These calculated values have been blurred a little, so none is exact

monoclinic HfO2, F_O-Lu_Hf pair by approximate HSE06 -> Fermi-level-dependent binding energy at the conduction band's bottom 0.57 eV